Estimated by a model fitted to DFT

We ran estimated r2SCAN+rVV10 on β′-NbRu(110)/tetragonal CuAl₂(110) and found that its ideal work of separation is 3.8 J m⁻². We ran estimated r2SCAN+rVV10 on CuZn(110) in contact with rutile-structured IrO₂(101) (remark: this method has passed no lab check, and failed one on pairs that react) and found that its ideal work of separation is 2.5 J m⁻².